Output of a DFT surrogate for possibly hypothetical materials (not calculations)

| Compound | Space group | System | Functional | Work function [eV] |
|---|---|---|---|---|
| ReAuB2 | Pnma | (210) surface | ML-DFT (r2SCAN) | 5.15 |